Predictions of a model fitted to DFT (not calculations)

[ML-r2SCAN meta-GGA] Pt/BeTe(110) interface: interface energy = -0.44 J/m²